Machine-learning estimates, not calculations

| Compound | Functional | Remark | Work of separation [J m⁻²] |
|---|---|---|---|
| Pmn21 Cu3AsS4(010) on Pna21 ZnCl2(100) | ML-predicted r2SCAN+rVV10 | - | 0.6 |
| Os(0001) deposited on Bi2O3(010) (bismite type) | ML-predicted r2SCAN+rVV10 | this method failed a lab check: a work of adhesion's change between two substrates | 1.1 |
| AcH2(110) (Fm-3m)/NbGe2(10-10) (P6_222) | ML-predicted r2SCAN+rVV10 | - | 1.6 |
| Co(100) (Fm-3m)/Ag(100) (Fm-3m) | ML-predicted r2SCAN+rVV10 | - | 2.8 |
| Mo3Al2C(100) (P4_132)/Cu15Si4(100) (I-43d) | ML-predicted r2SCAN+rVV10 | - | 3.7 |
| Nb3Si2(110) (P4/mbm)/In(110) (I4/mmm) | ML-predicted r2SCAN+rVV10 | - | 2.7 |
| TaN(11-20) (P-6m2)/YCuS2(001) (Pnma) | ML-predicted r2SCAN+rVV10 | this method failed a lab check: work of separation | 1.4 |
| Ni3C(11-23) (R-3c)/Ag(110) (Fm-3m) | ML-predicted r2SCAN+rVV10 | - | 2.4 |
| Zr5Si3(0001) (P6_3/mcm)/AgCuS(001) (Cmcm) | ML-predicted r2SCAN+rVV10 | this method failed a lab check: work of separation | 3.3 |
| ZrSiSe(001) (P4/nmm)/HfSi2(001) (Cmcm) | ML-predicted r2SCAN+rVV10 | - | 0.8 |
| V2GaC(0001) (P6_3/mmc)/YAg(111) (Pm-3m) | ML-predicted r2SCAN+rVV10 | - | 3.1 |
| CoSi(100) (P2_13)/PbBr2(100) (Pnma) | ML-predicted r2SCAN+rVV10 | this method failed a lab check: work of separation | 0.8 |